Approximate values: calculated results with some random noise added.

What does approximate r2SCAN give for the upper bound to the energy barrier for 2D migration in the (0 0 1) plane of Ge migration by the interstitial mechanism in InGaZnO4 (P2/m, ordered crystalline, charge +4) (remark: In r2SCAN a form with the displaced host atom further from the guest, or the host further rearranged, lies up to 0.9 eV below the lowest compact form)? about 1.5 eV.
Property: E_seg (bulk → site); system: B for Si in plane 2 (site 2, with 4 Si as neighbours) at a contact of amorphous Ti0.50Si0.50 on Si, sample 10; approximate HSE06 with spin–orbit coupling value: -0.6 eV.
Note on Ga_Si at the a-Ti0.50Si0.50/Si contact (plane 5, site 3, 4 Si neighbours, wide sample 3): electron Schottky barrier shift ΔφBn with approximate HSE06 (VASP, unrelaxed) is about 0.44 eV.
Q: What is the approximate HSE06 pair binding energy (neutral pair from neutral constituents, positive = bound) for a V_Ga-In_Ga pair in zinc-blende gallium arsenide (F-43m, #216) (remark: In_Ga–v_Ga can rearrange into a lower defect; v_Ga can rearrange into a lower defect)? A: -0.06 eV.
With the approximate r2SCAN functional, the pair binding energy (O_C[1+] + Sc_Si[1-] -> (O_C-Sc_Si)[0], positive = bound) for a Sc_Si-O_C pair in 4H-silicon carbide (P63mc, #186) works out to about 2.1 eV.
For Au_i migration in fluorite-type calcium fluoride (q=+1), we find the approximate HSE06 three-dimensional migration energy to be about 1.35 eV.
For reference, the approximate HSE06 pair binding energy (Mg_Hf[1+] + Sr_Hf[0] -> (Mg_Hf-Sr_Hf)[1+], positive = bound) for a Sr_Hf-Mg_Hf pair in ordered Hf0.5Zr0.5O2 (Pc, #7, ordered alloy) (remark: the host may rearrange around Mg_Hf–Sr_Hf(+1); the host may rearrange around Mg_Hf(+1); a lower state of Mg_Hf(+1) may be missing) is 1.47 eV.
